{"compound": "ZnCdTe2", "space_group": "R3m", "system": "(11-23) surface", "method": "ML-r²SCAN+rVV10", "IP [eV]": 5.39}
{"compound": "Cd2NiMoO6", "space_group": "P21", "system": "(010) surface", "method": "ML-r²SCAN+U", "IP [eV]": 6.43}
{"compound": "Ba₅PN₅(112̄0) slab", "space_group": "P6, no. 168", "method": "ML-r²SCAN+rVV10", "IP [eV]": 1.66}
{"compound": "ThSi₃O₈(001) slab", "space_group": "C2/m, no. 12", "method": "ML-r²SCAN", "IP [eV]": 7.13}
{"compound": "Zn₂BeSe₃(010) slab", "space_group": "Imm2, no. 44", "method": "ML-r²SCAN+rVV10", "IP [eV]": 6.05}
{"compound": "Rb₂Sn₂O₃(100) slab", "space_group": "P4₂/nnm, no. 134", "method": "ML-r²SCAN", "IP [eV]": 3.03}
{"compound": "Cs₂Zn₂(MoO₄)₃(100) slab", "space_group": "P2₁3, no. 198", "method": "ML-r²SCAN", "IP [eV]": 6.59}
{"compound": "ZnAl₂Cl₈(010) slab", "space_group": "Pc, no. 7", "method": "ML-r²SCAN+rVV10", "IP [eV]": 8.21}
{"compound": "nickel(II) stannate(112̄0) slab", "space_group": "R3c, no. 161", "method": "ML-r²SCAN", "IP [eV]": 6.44}
{"compound": "CaLaAgTe₂S(101) slab", "space_group": "Pnma, no. 62", "method": "ML-r²SCAN", "IP [eV]": 5.13}
{"compound": "Ca₁₅PoS₁₄(001) slab", "space_group": "Immm, no. 71", "method": "ML-r²SCAN", "IP [eV]": 4.14}
{"compound": "CsAuHg₂S₄(010) slab", "space_group": "I222, no. 23", "method": "ML-r²SCAN", "IP [eV]": 5.70}
{"compound": "Tl₂Y₂PaSe₆(112̄) slab", "space_group": "C2/m, no. 12", "method": "ML-r²SCAN+rVV10", "IP [eV]": 3.73}
{"compound": "ZnBe5Te6", "space_group": "P3m1", "system": "(01-13) surface", "method": "ML-r²SCAN", "IP [eV]": 5.44}
{"compound": "BaHo2FeS5", "space_group": "I4/mcm", "system": "(112) surface", "method": "ML-r²SCAN", "remark": "4f levels left out", "IP [eV]": 4.81}
{"compound": "bismuth(III) telluride(001) slab", "space_group": "C2/m, no. 12", "method": "ML-r²SCAN+rVV10", "IP [eV]": 5.38}
{"compound": "double perovskite La₂NiTiO₆(010) slab", "method": "ML-r²SCAN", "IP [eV]": 5.60}
{"compound": "antimony(V) chloride(101) slab", "space_group": "P4/nmm, no. 129", "method": "ML-r²SCAN+rVV10", "IP [eV]": 8.01}
{"compound": "MgGa₂SiAs₄(110) slab", "space_group": "Pmn2₁, no. 31", "method": "ML-r²SCAN+rVV10", "IP [eV]": 5.24}
{"compound": "Tl₃BiSe₃(100) slab", "space_group": "P2₁3, no. 198", "method": "ML-r²SCAN+rVV10", "IP [eV]": 4.76}
{"compound": "LiVO3", "space_group": "C2/c", "system": "(20-1) surface", "method": "ML-r²SCAN", "IP [eV]": 8.37}
{"compound": "BeGeSb2", "space_group": "Pna21", "system": "(110) surface", "method": "ML-r²SCAN+rVV10", "IP [eV]": 4.73}
{"compound": "Cs₃GeF₇(100) slab", "space_group": "P4/mbm, no. 127", "method": "ML-r²SCAN+rVV10", "IP [eV]": 6.07}
{"compound": "PdAlF₄(100) slab", "space_group": "C2/c, no. 15", "method": "ML-r²SCAN", "IP [eV]": 6.57}
{"compound": "CsLu₂CuSe₄(130) slab", "space_group": "Cmcm, no. 63", "method": "ML-r²SCAN", "IP [eV]": 4.26}
{"compound": "SnBiTe", "space_group": "Pnna", "system": "(100) surface", "method": "ML-r²SCAN+rVV10", "IP [eV]": 4.78}
{"compound": "Sb2TeSe2", "space_group": "C2/m", "system": "(100) surface", "method": "ML-r²SCAN+rVV10", "IP [eV]": 5.15}
{"compound": "BeIn2S4", "space_group": "I-42m", "system": "(102) surface", "method": "ML-r²SCAN", "IP [eV]": 6.53}
{"compound": "LuTi2AsO8", "space_group": "I-42d", "system": "(110) surface", "method": "ML-r²SCAN", "IP [eV]": 7.61}
{"compound": "TlLiZn₂As₂Se₆(011) slab", "space_group": "I222, no. 23", "method": "ML-r²SCAN", "IP [eV]": 5.53}
{"compound": "MgH(OH)", "space_group": "P2₁, no. 4", "system": "(100) surface", "method": "ML-r²SCAN+rVV10", "IP [eV]": 5.72}
{"compound": "MgZnSn₂As₄(101) slab", "space_group": "I4̄2m, no. 121", "method": "ML-r²SCAN+rVV10", "IP [eV]": 4.99}